Surrogate-model predictions

crystal  space group  case  method  remark  result
monoclinic HfO2  -  strontium-rhenium pair (Sr_{Hf}–Re_{Hf})  surrogate DFT-HSE06  shallow levels aren't counted  charge-state transition level (-1/-2) referenced to the VBM 4.2 eV
m-ZrO2  -  tin-selenium pair (Sn_{Zr}–Se_{O})  ML-DFT-HSE06  -  pair binding energy ((Se_{O}–Sn_{Zr})^{-2} from Se_{O}^{0} + Sn_{Zr}^{-2}, positive = bound) 0.45 eV
theta-Al2O3  -  sodium-chlorine pair (Na_{i}–Cl_{O})  ML-DFT-HSE06  shallow levels aren't counted  charge-state transition level (+2/0) referenced to the VBM 5.48 eV
4H-SiC  -  sodium-vacancy pair (Na_{i}–V_{C})  estimated DFT-HSE06  -  pair binding energy ((V_{C}–Na_{i})^{+3} from V_{C}^{+2} + Na_{i}^{+1}, positive = bound) -0.33 eV
β-Ga2O3  C2/m  Li on Ga's site next to interstitial F  ML-estimated DFT-HSE06  shallow levels aren't counted  charge-state transition level (0/-1) referenced to the VBM 1.49 eV
α-quartz SiO2  -  strontium-arsenic pair (Sr_{Si}–As_{Si})  estimated DFT-HSE06  -  pair binding energy (neutral defects, positive = bound) 3.89 eV
GaN  -  niobium-carbon pair (Nb_{Ga}–C_{N})  surrogate DFT-HSE06  -  pair binding energy ((C_{N}–Nb_{Ga})^{+1} from C_{N}^{-1} + Nb_{Ga}^{+2}, positive = bound) 1.5 eV
diamond-cubic C  -  Ni_{i} migration, q = +1  ML-predicted DFT-r2SCAN  -  migration barrier 0.4 eV
Si  -  manganese-phosphorus pair (Mn_{i}–P_{Si})  estimated DFT-HSE06  shallow levels aren't counted  charge-state transition level (+2/+1) under the CBM 0.6 eV
Ge  Fd-3m  Mo migration by the interstitial mechanism, diamond-cubic, charge +2  ML-estimated DFT-r2SCAN  -  migration barrier 1.03 eV
CuAu-I ordered InGaAs2  P-4m2  Ag on In's site next to Al on In's site, an ordered alloy  estimated DFT-HSE06  -  pair binding energy ((Ag_{In}–Al_{In})^{0} from Ag_{In}^{0} + Al_{In}^{0}, positive = bound) -0.01 eV